ML-HSE06 predicts that a Mg substitutional on Y in cubic Y$_3$KF$_{10}$ (remark: further charges may be stable) has a transition level above valence band (0/-1) of 1.71 eV.

ML-r2SCAN with HSE06 band edges predicts that Co vacancy in CoH4C6O3 (P-1) (remark: further charges may be stable) has a transition level above valence band (0/-1) of 1.95 eV.

ML-HSE06 gives a Ba vacancy defect in VBa$_4$N$_4$ (P-1) (remark: further charges may be stable) a transition level above valence band (0/-1) of 0.15 eV.

ML-HSE06 gives a native H interstitial in InSeS$_4$H (P-1) (remark: further charges may be stable) a transition level above valence band (0/-1) of 1.67 eV.

ML-r2SCAN with HSE06 band edges gives an O substitutional on F in GaZnBaF$_7$ (P2$_1$/c) (remark: further charges may be stable) a transition level above valence band (0/-1) of 3.17 eV.

ML-HSE06 predicts that a N substitutional on O in barium zincate (Cmcm) (remark: further charges may be stable) has a transition level above valence band (0/-1) of 1.90 eV.

ML-HSE06 gives a Li substitutional on Mg in Mg$_2$BaAs$_2$ (P-3m1) (remark: further charges may be stable) a transition level above valence band (0/-1) of 0.06 eV.

ML-HSE06 gives a Mg substitutional on Fe in SnFe$_4$S$_7$ (Pc) (remark: further charges may be stable) a transition level above valence band (0/-1) of 0.53 eV.

ML-r2SCAN+rVV10 with HSE06 band edges predicts that a Sb vacancy defect in In$_3$SbSe$_3$ (Cm) (remark: further charges may be stable) has a transition level above valence band (0/-1) of 0.46 eV.

ML-DD-RSH-CAM predicts that a Li substitutional on Be in Be$_3$ZnSe$_4$ (P-43m) (remark: further charges may be stable) has a transition level above valence band (0/-1) of 0.31 eV.

ML-r2SCAN with HSE06 band edges predicts that As on S's site in BiRhS (P213) (remark: further charges may be stable) has a transition level above valence band (0/-1) of 0.00 eV.

ML-HSE06 predicts that antisite Na on the S sublattice in NaInS$_2$ (I-42d) (remark: further charges may be stable) has a transition level above valence band (0/-1) of 2.62 eV.

ML-r2SCAN+rVV10 with HSE06 band edges predicts that Sb on Te's site in Tl2Cd3Te4 (Pnma) (remark: further charges may be stable) has a transition level above valence band (0/-1) of 0.12 eV.

ML-r2SCAN+rVV10 with HSE06 band edges predicts that Cd vacancy in CdAl3SnAs5 (P21) (remark: further charges may be stable) has a transition level above valence band (0/-1) of 0.28 eV.

ML-r2SCAN+rVV10 with HSE06 band edges predicts that a Sn substitutional on In in ordered In$_{0.2}$Al$_{0.8}$As (Imm2) (remark: further charges may be stable) has a transition level above valence band (0/-1) of 1.96 eV.

ML-HSE06 gives a Mn substitutional on W in WLu$_2$O$_6$ (P2$_1$2$_1$2$_1$) (remark: further charges may be stable) a transition level above valence band (0/-1) of 1.02 eV.

ML-HSE06 predicts that a vanadium substitutional on Sb in GaPt$_2$Zr$_2$Sb (I-42d) (remark: further charges may be stable) has a transition level above valence band (0/-1) of 0.42 eV.

ML-DD-RSH-CAM gives Hf on Ta's site in ZnTa2O6 (Pbcn) (remark: further charges may be stable) a transition level above valence band (0/-1) of 1.52 eV.

ML-HSE06 gives an As substitutional on Te in Mg$_2$Te$_3$O$_8$ (C2/c) (remark: further charges may be stable) a transition level above valence band (0/-1) of 1.46 eV.

ML-HSE06 gives a Mg substitutional on Ga in GaInLiAuTe$_4$ (I-4) (remark: further charges may be stable) a transition level above valence band (0/-1) of 0.04 eV.

ML-DD-RSH-CAM predicts that a Mg substitutional on In in ordered In$_{0.5}$Ga$_{0.5}$P (R3m) (remark: further charges may be stable) has a transition level above valence band (0/-1) of 0.03 eV.

ML-HSE06 gives antisite N on the S sublattice in Zn(NH$_3$)CS$_3$ (Pna2$_1$) (remark: further charges may be stable) a transition level above valence band (0/-1) of 1.22 eV.

ML-r2SCAN+rVV10 with HSE06 band edges predicts that a Mg substitutional on Al in Al$_2$Cs$_3$As$_3$ (P2$_1$/m) (remark: further charges may be stable) has a transition level above valence band (0/-1) of 0.33 eV.

ML-HSE06 predicts that a N substitutional on S in SnCuTb$_3$S$_7$ (P6$_3$) (remark: further charges may be stable; 4f levels left out) has a transition level above valence band (0/-1) of 0.77 eV.